ML-r2SCAN+rVV10 with HSE06 band edges predicts that monoclinic AlWO₄ (201̄) covered by fcc Cu (110) (remark: this method failed a lab check) has an electron Schottky barrier of 0.36 eV.